Estimates, from a fitted model

# ML-estimated energy gap [electron volts]; ML-estimated thermal conductivity [W/(cm K)]; ML-estimated volume per atom [Å³]; ML-estimated formation enthalpy [eV/atom]
In$_{0.15}$Pd$_{0.85}$Se$_{2}$ = 0.67 0.0224 20.9 -0.32
Ba$_{2}$Se$_{2}$SiTe$_{2}$ = 2.13 0.0075 33.2 -1.5
B0.7Al0.3P = 2.05 0.63 14.14 -0.52
AgGaSSe = 2.20 0.0081 22.8 -0.57
GeHfO$_{3}$ = 3.39 0.052 14.45 -2.8
Tl$_{0.03}$TePb$_{0.97}$ = 0.32 0.0180 33.3 -0.36
Cd0.5Cu0.5DyBrO2 = 2.23 0.0249 17.41 -2.4
As$_{0.03}$P$_{1.97}$Pd$_{3}$S$_{8}$ = 2.17 0.0299 22.8 -0.38
Cu$_{2}$InO$_{6}$Sb = 2.45 0.0456 11.47 -1.4
Se$_{0.92}$Te$_{0.08}$ (P3$_{1}$21) = 1.62 0.0108 27.2 0.01
Zn0.94Bi0.06O = 3.05 0.090 12.29 -1.7
Cd$_{2}$MnO$_{6}$Os = 0.60 0.0316 11.80 -1.4
K$_{2}$Te$_{0.99}$Se$_{0.01}$ = 1.96 0.0274 45.2 -1.2
GaS$_{8}$Tl$_{5}$ = 1.74 0.0051 26.1 -0.37
CaSiP2 = 2.06 0.077 21.2 -0.8
LiNbO$_{2.4}$S$_{0.6}$ = 2.41 0.0269 12.67 -2.5